Compound  Symmetry  Theory  Effective hole mass [m_e]
rubidium nickel trichloride (RbNiCl3)  P21/m  ML-r2SCAN+rVV10  6
CsRbSrBr4  I4mm  ML-r2SCAN+rVV10  3
SrCdCl4  R-3m  ML-r2SCAN+U+rVV10  3.0
B2PdO5  C2/c  ML-r2SCAN+U  2.5
NaLaZrBeNb2O10  R3m  ML-DFT-r2SCAN  2.9
Na2MgZnP2  I-42m  ML-DFT-r2SCAN  0.7
YBSe3  P21/c  ML-DFT-r2SCAN  0.9
Cs2CuAs  Cmcm  ML-r2SCAN+rVV10  1.9
BaMn2BO6  P21/c  ML-DFT-r2SCAN  4
SrMgTi2O6  P21  ML-DFT-r2SCAN  4
C2H9N4NaO3S  P-1  ML-r2SCAN+rVV10  9
Pb5Ti6SnO18  C2/m  ML-r2SCAN+rVV10  1.6